Output of a DFT surrogate for real and hypothetical materials

Compound & Symmetry & Case & Method & Remark & Result \\
\hline
PtTaSe$_{5}$ & No. 63 & - & ML-r2SCAN+rVV10 & - & width of the energy range where the principal components of Re ε differ in sign 0.478 eV \\
RhMgAgCl$_{6}$ & No. 163 & - & ML-r2SCAN shifted to the HSE06 gap & - & photon energy at which the direct absorption coefficient reaches 10 μm⁻¹ 3.12 eV \\
PbSe (100)/AlSb (110) interface & - & - & ML-r2SCAN+rVV10 & - & interface dipole barrier -0.76 eV \\
NiFeGdO4 & Imma, no. 74 & - & ML-r2SCAN+U and HSE06 & - & wavenumber ν̃ of the most intense IR line 370 cm⁻¹ \\
TcCsO$_{4}$ & No. 88 & - & ML-r²SCAN & - & hole Fröhlich coupling constant 15.9 \\
Pt6SnBi & I4/mmm & - & ML-r²SCAN & - & absorption cross section per unit volume of a small sphere in water from 700 to 1350 nm 3.45 μm²/μm³ \\
BaLiAs & No. 187 & H interstitial (H$_\text{i}$), at the allowed chemical potentials that minimize its formation energy & ML-r2SCAN+rVV10 with HSE06 band edges & further charges may be stable & formation energy in the -1 charge state with the Fermi level at the valence band maximum 1.41 eV \\
CaSr$_{24}$Sb$_{15}$Cl$_{5}$ & No. 148 & - & ML-r2SCAN+rVV10 shifted to the HSE06 gap & - & ordinary refractive index at 589 nm 3.49 \\
C$_{2}$H$_{6}$ClCuTe$_{7}$ & No. 14 & neutral C vacancy (VC), carbon chemical potential at its upper limit & ML-r2SCAN+rVV10 & - & defect formation energy (no ionic relaxation) 3.17 eV \\
TiPd6Ge & Fm-3m & - & ML-r²SCAN & - & total solar absorptance of an opaque surface 36.7 % \\
IrAl$_{5}$MnU & No. 79 & - & ML-r²SCAN & - & reflectivity (550 nm) 52.5 % \\
Cr$_{2}$InRbO$_{8}$ & No. 12 & - & ML-r²SCAN & - & m$_{e}$* along c 8.2 m_e \\
LaNiRhIn & I-4m2 & - & ML-r²SCAN & - & interband contribution to ε$_{2}$ at 1.25 eV 26.3 \\
TaBi$_{2}$GdO$_{7}$ & No. 74 & - & ML-r²SCAN & - & longitudinal wave velocity 5.17 km/s \\
Pt$_{6}$Ru$_{6}$Mg$_{8}$La$_{6}$F$_{45}$ & No. 38 & - & ML-r²SCAN & - & interband contribution to ε$_{2}$ at 3 eV 1.38 \\
RuNbMg & No. 123 & - & ML-r²SCAN & - & imaginary part of the relative permittivity at 633 nm 29.8 \\